Surrogate-model predictions

Q: What does estimated HSE06 give for the N_O-Ni_i complex in monoclinic HfO2?
A: The binding energy (attraction positive) for N_O(+3) + Ni_i(+2) → N_O–Ni_i(+5) is -0.75 eV.